Estimated by a model fitted to DFT

Crystal  Functional  Work of separation [J/m²]
cubic Cu(110)/TaN(10-10) [P-62m] interface  ML-predicted r²SCAN+rVV10  3.3